Machine-learning estimates, not calculations

YMg(111)/Co2FeAl(111) stack by ML-predicted r2SCAN+rVV10 -> W_sep 3.3 J/m^2